# Estimates from a network trained on simulations for possibly hypothetical materials

## Ta2CoC in P6_3/mmc, neutral Co vacancy, Co-rich
ML-r²SCAN results
formation energy: 1.4 eV

## CoRhF6 in P-1, neutral F vacancy, F-rich
ML-r²SCAN results
formation energy: 3.3 eV

## HfCo3B2 in R-3m, neutral Hf vacancy, Hf-rich
ML-r²SCAN results
formation energy: 4.1 eV

## Cs5AlGeSe2 in P-3m1, neutral Se vacancy, Se-rich
ML-r²SCAN results
formation energy: 4.3 eV

## SrSi(PO4)2 in C2/m, neutral Si vacancy, Si-rich
ML-r²SCAN results
formation energy: 15.2 eV

## La2Zr2N3 in C2/m, neutral N vacancy, N-rich
ML-r²SCAN results
formation energy: 4.2 eV

## Ba3Hf8In in R3m, neutral Ba vacancy, Ba-rich
ML-r²SCAN results
formation energy: 1.2 eV

## Ni3C in R-3c, neutral C vacancy, C-rich
ML-r²SCAN results
formation energy: 0.1 eV

## La2Nb3O9 in Imma, neutral O vacancy, O-rich
ML-r²SCAN results
formation energy: 5.9 eV

## La3Rh7Au2 in R-3m, neutral Rh vacancy, Rh-rich
ML-r²SCAN results
formation energy: 1.2 eV

## MoCo3Al2 in P4/mmm, neutral Al vacancy, Al-rich
ML-r²SCAN results
formation energy: 3.3 eV

## TlV4Se10 in C2/m, neutral Se vacancy, Se-rich
ML-r²SCAN results
formation energy: 0.6 eV

## Si13Mo3C16 in Cmmm, neutral C vacancy, C-rich
ML-r²SCAN results
formation energy: 1.2 eV

## BeIn2Ga4SnS8 in P-4, neutral S vacancy, S-rich
ML-r²SCAN results
formation energy: 2.5 eV

## CuZn2GaSe4 in I-4, neutral Zn vacancy, Zn-rich
ML-r²SCAN results
formation energy: 2.1 eV

## TlNbO3 in R3m, neutral O vacancy, O-rich
ML-r²SCAN results
formation energy: 4.9 eV